Machine-learning estimates, not calculations

cubic SrPd2(100) covered by cubic PtAl(100) was studied in estimated r2SCAN+rVV10, where its work of separation equals 2.4 J/m². Within estimated r2SCAN+rVV10, orthorhombic Si2CN4(100) covered by cubic cadmium oxide (100) is found to have a work of separation of 1.93 J/m². Within estimated r2SCAN+rVV10, P21/m Ir4Si5(001) on Immm Na2PtO2(011) (remark: this method failed a lab check: work of separation) is found to have a work of separation of 1.34 J/m². Within estimated r2SCAN+rVV10, cubic cesium lead fluoride (110) covered by tetragonal Mo5Ge3(110) (remark: this method failed a lab check: work of separation) is found to have a work of separation of 1.03 J/m². Within estimated r2SCAN+rVV10, rhombohedral cuprous chromite (11-20) covered by tetragonal iridium oxide (101) (remark: this method failed a lab check: work of separation) is found to have a work of separation of 1.47 J/m². Pnnm In4Se3(010) on Fm-3m HfO2(111) was studied in estimated r2SCAN+rVV10, where its work of separation equals 0.24 J/m². orthorhombic germanium selenide (100) covered by hexagonal nickel nitride (10-11) was studied in estimated r2SCAN+rVV10 (remark: this method failed a lab check: work of separation), where its work of separation equals 2.63 J/m². Within estimated r2SCAN+rVV10, the titanium aluminide (101)/bismuth oxide (010) interface (remark: this method failed a lab check: a work of adhesion's change between two substrates) is found to have a work of separation of 1.7 J/m².